WSe2 monolayer in contact with Re (10-10) by ML-r2SCAN+rVV10 with HSE06 band edges (remark: this method failed a lab check) => Schottky barrier to the conduction band 0.75 eV
Rb3Ge2Cl7 [Cmce, orthorhombic] by ML-r2SCAN+rVV10 => mh* 0.48 m0
D022 trinickel aluminide by ML-r2SCAN => estimated bandgap energy 0.00 eV
GaN with a Ta0.7Ga0.3O2.2 overlayer by ML-r2SCAN with hybrid band edges (remark: a learned potential made the glass; this method failed a lab check) => Ec(Ta0.7Ga0.3O2.2) - Ec(GaN) 1.51 eV
ThFe4Sb12 [Im-3, cubic], Sb_Th defect by ML-HSE06 (remark: further charges may be stable) => (0/−1) defect level above the top of the valence band 0.34 eV
Cu5Sn [C2], (20-1) surface by ML-r2SCAN => surface energy per unit area 1.17 J m⁻²
ordered Ba2NI0.5Cl0.5 [R-3m, rhombohedral] by ML-r2SCAN+rVV10 => mh* 2.15 m0
Fe3Al3Ge4 [Im-3m] by ML-r2SCAN => shear modulus G 56 GPa
BaZnV2O7 [P21/c], N on O's site by ML-HSE06 (remark: further charges may be stable) => (0/−1) defect level above the top of the valence band 2.02 eV
Pb2ZrGeO6 [R3m, rhombohedral] by ML-r2SCAN => r2SCAN-calculated ε_inf 5.73
SnS monolayer in contact with PdTe2 by ML-r2SCAN+rVV10 => unrelaxed separation energy per unit area 0.39 J m⁻²
amorphous Sn–Te–Se (4 at.% Sn, 19 at.% Te and 77 at.% Se) by ML-r2SCAN with HSE06's shift (remark: a learned potential made the glass; this method failed a lab check) => estimated optical band gap Eg from the Tauc plot 1.02 eV